## calcium cobalt tantalum oxide Ca2CoTaO6 (P21/m, monoclinic)
ML-r²SCAN+U results
bulk modulus: 171 GPa